Estimated by a model fitted to DFT

monoclinic Al₂O₃(100) deposited on Cu₂CdSnS₄(001); ML-estimated r²SCAN+rVV10; interface separation energy 0.4 J/m²
P-3m1 BaMg2P2(10-11) on Fm-3m CsF(100); ML-estimated r²SCAN+rVV10; interface separation energy 0.7 J/m²